Rough figures, taken from calculations and perturbed at random.

The approximate r²SCAN number for the E_mig within the (0 0 1) plane of ruthenium hopping between interstitial positions in hexagonal boron nitride (P6_3/mmc, hexagonal, +2 charge state) is about 2.27 eV.
If approximate r²SCAN is used for Mo migration by the vacancy mechanism in Ti (P63/mmc, hcp, on Ti's site, paired with a vacancy of Ti), the resulting E_mig for 3D diffusion is 0.69 eV.
What does approximate r²SCAN give for the E_mig for 3D diffusion of Ge migration by the vacancy mechanism in Y2O3 (Ia-3, bixbyite, on Y's site, paired with a vacancy of Y, charge -2)? 2.15 eV.
In this work, the migration energy (Em) parallel to [0 1 0] for sulfur hopping between interstitial positions in monoclinic alumina (C2/m, θ-phase, neutral) at the approximate HSE06 level is 0.4 eV.
With exchange and correlation described by approximate r²SCAN, the E_mig for 3D diffusion for beryllium hopping between interstitial positions in cubic YAG (Ia-3d, garnet, +2 charge state) is 1.43 eV.
The table lists the approximate r²SCAN E_mig within the (1 0 0) plane for sulfur hopping between interstitial positions in monoclinic hafnium oxide (P2_1/c, monoclinic, +2 charge state) as about 2.2 eV.
Turning to Va_Ti-mediated Co_Ti diffusion in cubic titanium carbide (Fm-3m, rock-salt) (remark: The search reached its limit of time before it had tried every likely hop, so a lower path is likelier than usual; The C atoms round a vacancy of Ti can bond to each other in many ways, of which a search meets only some), the approximate r²SCAN E_mig for 3D diffusion amounts to about 6.6 eV.
Density functional theory with approximate HSE06 puts the E_mig within the (0 0 1) plane for Ge migration by the interstitial mechanism in SiC (P63mc, 4H, charge +2) at about 1.75 eV.
The predicted migration energy (Em) parallel to [0 1 0] for Zn migration by the interstitial mechanism in Al2O3 (C2/m, θ-phase, charge +2), using approximate HSE06, is about 0.9 eV.
Here the E_mig for 3D diffusion for beryllium hopping between interstitial positions in cubic SiGe (F-43m, ordered zinc-blende, +2 charge state) is given by approximate HSE06 as 0.1 eV.
Note on Va_O-mediated Cl_O diffusion in tetragonal strontium titanate (I4/mcm, tetragonal, +3 charge state) (remark: The guest and the vacancy have formal charges of one sign, so they may repel, and be kept together only by the definition): E_mig for 3D diffusion with approximate r²SCAN is 0.11 eV.
